Neural-network predictions for materials that may not exist (not simulated directly):

crystal	space group	method	conduction-band density-of-states effective mass [m₀]
CdTeO2F2	Cmcm, No. 63	ML-r2SCAN meta-GGA	1.88
Ba3Y2MoO9	P-3m1, No. 164	ML-r2SCAN meta-GGA	3.7
Se13F12Br2N4OZn	P-1, No. 2	ML-r2SCAN+rVV10	4.5
Li12H4F4I2Se2	C2/m, No. 12	ML-r2SCAN+rVV10	1.17
BaNiCr2O8	R-3, No. 148	ML-r2SCAN+U	10.6
CsKSr2P2O8	Cm, No. 8	ML-r2SCAN meta-GGA	0.49
RbNpSeS4	Imma, No. 74	ML-r2SCAN+rVV10	8.0
Lu5Sc3O12	I212121	ML-r2SCAN meta-GGA	0.59
N18H6F10	P-1, No. 2	ML-r2SCAN+rVV10	11.3
K2NiF5	Pnma, No. 62	ML-r2SCAN+U	11.1
HoNpH2SeS	P-3m1	ML-r2SCAN meta-GGA	0.73
Sr5P2OS	Cmc21, No. 36	ML-r2SCAN+rVV10	0.38
CsPuCl6	P-31m	ML-r2SCAN+rVV10	14.6
RbInBr3	I4/mmm	ML-r2SCAN+rVV10	0.86
Sb13F9O2N5	P-1, No. 2	ML-r2SCAN+rVV10	2.49
SePaLaO6	P-31c, No. 163	ML-r2SCAN+U	14.9
Li5NbV4Sn2O19	C2/m, No. 12	ML-r2SCAN meta-GGA	6.1
RbNaLi6Si8O20	P1	ML-r2SCAN+rVV10	0.56
Pb2GaVO6	C2/m, No. 12	ML-r2SCAN+U	4.1
Ba7SeCl12	R-3, No. 148	ML-r2SCAN+rVV10	0.90
SrCaTe2O7	Ama2, No. 40	ML-r2SCAN meta-GGA	1.66
Pa2OF8	C2/m	ML-r2SCAN meta-GGA	28
MnNbVO6	Cm, No. 8	ML-r2SCAN+U	6.7
Li4Tl2CuRuO8	Fmm2, No. 42	ML-r2SCAN+U	1.11